# Approximate values from a learned model for possibly hypothetical materials (not first-principles results)

Calculations on amorphous silicon aluminum oxynitride (Si₀.₅₈Al₀.₄₂O₁.₅₅₉N₀.₁₅₄) with ML-r²SCAN (remark: a learned potential made the glass) yield a static dielectric constant of 5.82.
With ML-r²SCAN, we obtain for a-Si₀.₆₅Al₀.₂₂Zn₀.₁₃O₁.₇₆ (remark: a learned potential made the glass) a static dielectric constant of 5.26.
With ML-r²SCAN, we obtain for amorphous Ta38Hf31Si20Sc11 oxide (remark: a learned potential made the glass) a static dielectric constant of 14.1.
With ML-r²SCAN, we obtain for a-Se₀.₄₄Hf₀.₃₃Ag₀.₂₃ (remark: a learned potential made the glass) a static dielectric constant of 20.0.
Calculations on a-Te₀.₅₇In₀.₁₅Ag₀.₁₅Ge₀.₁₃ with ML-r²SCAN (remark: a learned potential made the glass) yield a static dielectric constant of 27.2.
Calculations on amorphous In53Si47 oxynitride with 41% N with ML-r²SCAN (remark: a learned potential made the glass) yield a static dielectric constant of 13.2.
Calculations on a-Ti₀.₅₄B₀.₄₂Si₀.₀₄O₁.₇₉ with ML-r²SCAN (remark: a learned potential made the glass) yield a static dielectric constant of 13.4.
Calculations on amorphous Al54B46 oxynitride with 38% N with ML-r²SCAN (remark: a learned potential made the glass) yield a static dielectric constant of 7.31.
Calculations on a-Te₀.₃₉Ag₀.₃₆P₀.₂₅ with ML-r²SCAN (remark: a learned potential made the glass) yield a static dielectric constant of 27.3.
With ML-r²SCAN, we obtain for amorphous As72Sn18P10 oxide (remark: a learned potential made the glass) a static dielectric constant of 8.8.
With ML-r²SCAN, we obtain for amorphous boron-nitrogen-hydrogen (47 at.% B, 37 at.% N and 16 at.% H, 2.816 g/cc) (remark: a learned potential made the glass) a static dielectric constant of 8.5.
With ML-r²SCAN, we obtain for amorphous Ge12Si44Se44 (remark: a learned potential made the glass) a static dielectric constant of 10.1.
With ML-r²SCAN, we obtain for amorphous Bi51Cu26B23 oxynitride with 50% N (remark: a learned potential made the glass) a static dielectric constant of 22.1.
With ML-r²SCAN, we obtain for amorphous Sn0.52P0.33B0.15Ox (remark: a learned potential made the glass) a static dielectric constant of 9.0.
Calculations on a-Sc₀.₆₇Si₀.₂₃La₀.₁O₁.₆₂ with ML-r²SCAN (remark: a learned potential made the glass) yield a static dielectric constant of 16.0.
Calculations on a-Hf₀.₅₃P₀.₃₈Si₀.₀₉O₂.₁₉ with ML-r²SCAN (remark: a learned potential made the glass) yield a static dielectric constant of 9.3.
With ML-r²SCAN, we obtain for amorphous aluminum lutetium oxynitride (Al₀.₅₁Lu₀.₄₉O₀.₇₀₄N₀.₅₃₁) (remark: a learned potential made the glass) a static dielectric constant of 13.7.
With ML-r²SCAN, we obtain for a-Ge₀.₈₅Ti₀.₁₅Ox (remark: a learned potential made the glass) a static dielectric constant of 6.55.
Calculations on a-Se₀.₄₁Te₀.₃₂Ti₀.₂₇ with ML-r²SCAN (remark: a learned potential made the glass) yield a static dielectric constant of 25.3.
With ML-r²SCAN, we obtain for a-Zr₀.₇₃Zn₀.₂₇O₁.₇₃ (remark: a learned potential made the glass) a static dielectric constant of 22.2.
Calculations on a-Se₀.₈₈Ga₀.₁₂ with ML-r²SCAN (remark: a learned potential made the glass) yield a static dielectric constant of 9.9.
Calculations on amorphous Zr86Si14 oxynitride with 12% N with ML-r²SCAN (remark: a learned potential made the glass) yield a static dielectric constant of 21.9.
With ML-r²SCAN, we obtain for a-Ta₀.₆₅B₀.₁₈Al₀.₁Y₀.₀₇O₂.₁₅ (remark: a learned potential made the glass) a static dielectric constant of 14.3.
Calculations on amorphous Si54Hf35La11 oxynitride with 20% N with ML-r²SCAN (remark: a learned potential made the glass) yield a static dielectric constant of 11.6.
With ML-r²SCAN, we obtain for a-Ti₀.₃₉Nb₀.₃₁Hf₀.₃O₂.₁₆ (remark: a learned potential made the glass) a static dielectric constant of 23.7.
With ML-r²SCAN, we obtain for amorphous Si69Ge27La4 oxide (remark: a learned potential made the glass) a static dielectric constant of 4.83.
With ML-r²SCAN, we obtain for amorphous Al49La37Ba14 oxide (remark: a learned potential made the glass) a static dielectric constant of 15.4.
Calculations on amorphous Hf31Te69 with ML-r²SCAN (remark: a learned potential made the glass) yield a static dielectric constant of 20.8.
With ML-r²SCAN, we obtain for amorphous Hf51Co27Zr22 oxynitride with 47% N (remark: a learned potential made the glass) a static dielectric constant of 24.5.
With ML-r²SCAN, we obtain for a-Zn₀.₈In₀.₁₁Ga₀.₀₅Mg₀.₀₄O₁.₀₈ (remark: a learned potential made the glass) a static dielectric constant of 12.5.
With ML-r²SCAN, we obtain for a-Sn₀.₅₇In₀.₂₉Ca₀.₁₄O₁.₇₁ (remark: a learned potential made the glass) a static dielectric constant of 14.7.
With ML-r²SCAN, we obtain for a-Al₀.₄Na₀.₂₂Si₀.₁₉Mg₀.₁₉O₁.₂₈ (remark: a learned potential made the glass) a static dielectric constant of 7.22.